CaMgSiS4 features an ML-estimated Poisson's ratio of 0.28.